A fitted model's guesses (not calculations).

formula & symmetry & system & theory & remark & result \\
\hline
Ba3MnSn6Ge2Te12 & Imm2, #44 & - & ML-r2SCAN+rVV10 & - & predicted band gap 0.5 eV \\
cadmium iron tantalum oxide CdFeTaO5 & Pbam, #55 & - & ML-r2SCAN+U, with HSE06's ε∞ & - & ε(0) 32 \\
ordered FeI2.5Cl0.5 & P-1, #2 & - & ML-r2SCAN+U+rVV10 & - & CBM effective mass 6 m_e \\
amorphous SiO2/HfO2 with an oxide layer of 75% Ce and 25% Ta & - & - & ML-r²SCAN & a learned potential made the glass; this method failed a lab check; the HfO2 is largely crystalline & threshold voltage shift ΔV_th -0.47 V \\
In2AgBW3N4 (11-20) surface & P3m1, #156 & - & ML-r²SCAN & - & E_vac − E_F 4.4 eV \\
CdAlSbS & R3m & Be on Al's site, in the growth that favours it most & ML-r2SCAN+rVV10 with HSE06 band edges & further charges may be stable & formation energy for E_F in the middle of the band gap 1.3 eV \\
ZrMgSb2 & Pmmn & - & ML-r²SCAN & - & formation energy -0.6 eV/atom \\
Cd0.375Hg0.625S/In0.8125Al0.1875As0.8125P0.1875 heterojunction, strained to InP (001) & - & - & ML-HSE06 + SOC & this method failed a lab check & E_c(In0.8125Al0.1875As0.8125P0.1875) - E_c(Hg0.625Cd0.375S) 0.7 eV \\